Machine-learning estimates for materials that may not exist (not calculations).

[ML-r2SCAN+D3] non-crystalline Ge22Si21S35Se22 (remark: a learned potential made the glass): E_form = -0.36 eV atom⁻¹
[ML-r2SCAN] amorphous As66Mg28Ta6 oxynitride with 29% N (remark: a learned potential made the glass): E_form = -1.75 eV atom⁻¹
[ML-r2SCAN+D3] non-crystalline Si14Ga32Te54 (remark: a learned potential made the glass): E_form = -0.20 eV atom⁻¹
[ML-r2SCAN] non-crystalline Si0.84Mg0.16O1.079N0.508 (remark: a learned potential made the glass): E_form = -2.23 eV atom⁻¹
[ML-r2SCAN] non-crystalline 54.9Al2O3-22.1Ta2O5-23SiO2 (mol%) (remark: a learned potential made the glass): E_form = -3.04 eV atom⁻¹
[ML-r2SCAN+D3] non-crystalline As16Al12Se29Ge43 (remark: a learned potential made the glass): E_form = -0.24 eV atom⁻¹
[ML-r2SCAN+D3] amorphous As58Sb8Ge34 (remark: a learned potential made the glass): E_form = -0.02 eV atom⁻¹
[ML-r2SCAN] non-crystalline 41.9Al2O3-52.9SiO2-5.1Y2O3 (mol%) (remark: a learned potential made the glass): E_form = -3.09 eV atom⁻¹
[ML-r2SCAN] amorphous Si61Y29La10 oxynitride with 36% N (remark: a learned potential made the glass): E_form = -2.55 eV atom⁻¹
[ML-r2SCAN] non-crystalline 71.6SiO2-16.7Sc2O3-6.8Ta2O5-4.9MgO (mol%) (remark: a learned potential made the glass): E_form = -3.10 eV atom⁻¹
[ML-r2SCAN+D3] non-crystalline Si15Ge4S81 (remark: a learned potential made the glass): E_form = -0.28 eV atom⁻¹
[ML-r2SCAN+D3] non-crystalline As16S75Se9 (remark: a learned potential made the glass): E_form = 0.03 eV atom⁻¹
[ML-r2SCAN] amorphous Si71Sr29 oxynitride with 17% N (remark: a learned potential made the glass): E_form = -2.70 eV atom⁻¹
[ML-r2SCAN+D3] non-crystalline As73Sb9Se18 (remark: a learned potential made the glass): E_form = 0.07 eV atom⁻¹
[ML-r2SCAN] non-crystalline Si0.44Mg0.3Y0.26O1.142N0.285 (remark: a learned potential made the glass): E_form = -2.77 eV atom⁻¹
[ML-r2SCAN+D3] non-crystalline As18Ge6Se49Te27 (remark: a learned potential made the glass): E_form = 0.01 eV atom⁻¹
[ML-r2SCAN] amorphous Al50Si50 oxynitride with 24% N (remark: a learned potential made the glass): E_form = -2.49 eV atom⁻¹
[ML-r2SCAN+D3] non-crystalline Ge29Si10Ga35Te26 (remark: a learned potential made the glass): E_form = -0.14 eV atom⁻¹
[ML-r2SCAN+D3] amorphous As40Ga4Se32Te24 (remark: a learned potential made the glass): E_form = 0.00 eV atom⁻¹
[ML-r2SCAN+D3] non-crystalline As14Ge16Se32S38 (remark: a learned potential made the glass): E_form = -0.13 eV atom⁻¹
[ML-r2SCAN+D3] non-crystalline Si18Ge8S74 (remark: a learned potential made the glass): E_form = -0.40 eV atom⁻¹
[ML-r2SCAN] amorphous As88Al12 oxide (remark: a learned potential made the glass): E_form = -1.95 eV atom⁻¹
[ML-r2SCAN] non-crystalline 60Al2O3-25La2O3-15Ta2O5 (mol%) (remark: a learned potential made the glass): E_form = -3.28 eV atom⁻¹
[ML-r2SCAN+D3] non-crystalline Sb28Se72 (remark: a learned potential made the glass): E_form = -0.08 eV atom⁻¹
[ML-r2SCAN+D3] non-crystalline Si40Te26S31Se3 (remark: a learned potential made the glass): E_form = -0.28 eV atom⁻¹
[ML-r2SCAN] amorphous Al51Sr29Si15Ti5 oxide (remark: a learned potential made the glass): E_form = -3.19 eV atom⁻¹
[ML-r2SCAN] non-crystalline 61SrO-39SiO2 (mol%) (remark: a learned potential made the glass): E_form = -3.18 eV atom⁻¹
[ML-r2SCAN] amorphous Y62Sb33Sc5 oxynitride with 27% N (remark: a learned potential made the glass): E_form = -2.44 eV atom⁻¹
[ML-r2SCAN+D3] non-crystalline Ge53Si8Se22Te17 (remark: a learned potential made the glass): E_form = -0.01 eV atom⁻¹
[ML-r2SCAN] non-crystalline 32.7Al2O3-31.8Y2O3-17.3Ta2O5-18.2SiO2 (mol%) (remark: a learned potential made the glass): E_form = -3.33 eV atom⁻¹
[ML-r2SCAN+D3] non-crystalline Ge41As9Se28Te22 (remark: a learned potential made the glass): E_form = -0.02 eV atom⁻¹
[ML-r2SCAN+D3] non-crystalline Sb13Si13Se38Te36 (remark: a learned potential made the glass): E_form = -0.13 eV atom⁻¹